Values estimated by a neural network for known or invented materials.

Q: What does ML-PBEsol give for RhPt₄ (Immm, orthorhombic)?
A: The E is 244 GPa.

Q: What does ML-r²SCAN and r²SCAN+rVV10 give for CsCdI₃ (Pnma, orthorhombic)?
A: The frequency of the highest polar LO mode is 152 cm⁻¹.

Q: What does ML-r2SCAN give for Y₂HgO₄ (C2/m, monoclinic)?
A: The Debye temperature θD from the average phonon frequency is 572 K.

Task: estimate the ML-r²SCAN with HSE06 band edges result for O on F's site in Rb2PdF6 (Fm-3m) (remark: further charges may be stable).
Answer: (0/−1) charge transition level below the CBM 0.5 eV